Rough figures, taken from calculations and perturbed at random

formula, space group, case, theory, remark, result
3C-SiC, F-43m, C on Si's site next to interstitial H, approximate HSE, -, transition level above valence band (+1/0) 1.97 eV
alpha-quartz SiO2, P3221, As on Si's site next to a vacancy of O, approximate HSE, the host may rearrange around As_Si–v_O(+2); As_Si–v_O(+2) may not be converged; the host may rearrange around As_Si–v_O(+1), transition level above valence band (+2/+1) 0.79 eV
α-gallium(III) nitride, -, calcium-on-gallium substitution next to a lithium-on-gallium substitution, approximate HSE, -, transition level above valence band (-2/-3) 2.42 eV
alpha-SnO, P4/nmm, In on Sn's site next to Na on Sn's site, approximate HSE, -, transition level above valence band (0/-2) -0.11 eV
m-zirconium dioxide, -, gallium-on-zirconium substitution next to a nitrogen-on-oxygen substitution, approximate HSE, -, transition level above valence band (+4/+3) 0.9 eV
sapphire (aluminum oxide), -, carbon-on-aluminum substitution next to a nitrogen-on-oxygen substitution, approximate HSE, -, transition level above valence band (0/-2) 5.28 eV
2H-tungsten disulphide, -, nitrogen-on-sulfur substitution next to a tungsten vacancy, approximate HSE, -, transition level above valence band (-1/-2) 1.12 eV
monoclinic hafnia, -, lutetium-on-hafnium substitution next to a tungsten-on-hafnium substitution, approximate HSE, -, transition level above valence band (-1/-2) 5.13 eV
wurtzite AlN, P63mc, B on Al's site next to Be on Al's site, approximate HSE, the host may rearrange around B_Al–Be_Al(+1), transition level above valence band (+1/0) 0.14 eV
cubic Y2O3, Ia-3, Al on Y's site next to Ge on Y's site, approximate HSE, -, transition level above valence band (+2/+1) 1.09 eV
monoclinic ordered Hf0.5Zr0.5O2, "Pc, monoclinic", "yttrium-on-zirconium substitution, long-range-ordered alloy", approximate HSE, the host may rearrange around Y_Zr(+1), transition level above valence band (+1/0) 0.64 eV
hexagonal La2O3, P-3m1, N on O's site next to interstitial H, approximate HSE, N_O–H_i(+5) may not be converged; the host may rearrange around N_O–H_i(+2), transition level above valence band (+5/+2) 1.4 eV
diamond cubic Si, Fd-3m, Au on Si's site, approximate HSE, -, transition level above valence band (0/-1) 0.63 eV
HfSiO4, I41/amd, F on O's site next to a vacancy of O, approximate HSE, -, transition level above valence band (+1/-1) 5.74 eV
ZB gallium(III) arsenide, -, copper-on-gallium substitution next to a tin-on-gallium substitution, approximate HSE, -, transition level above valence band (0/-1) 0.13 eV
h-BN, P63/mmc, N on B's site next to a vacancy of B, approximate HSE, -, transition level above valence band (0/-1) 3.43 eV
cubic diamond (carbon), -, substitutional arsenic, approximate HSE, -, transition level above valence band (+1/0) 5.56 eV
monoclinic gallium(III) oxide, -, nitrogen-on-oxygen substitution next to a zirconium-on-gallium substitution, approximate HSE, -, transition level above valence band (+1/0) 1.98 eV
wurtzite beryllia, -, oxygen vacancy, approximate HSE, -, transition level above valence band (+2/+1) 4.06 eV
zinc-blende CdTe, F-43m, As on Te's site next to As on Te's site, approximate HSE, a lower state of As_Te–As_Te(-1) may be missing; a lower state of As_Te–As_Te(+1) may be missing, transition level above valence band (+1/-1) 0.37 eV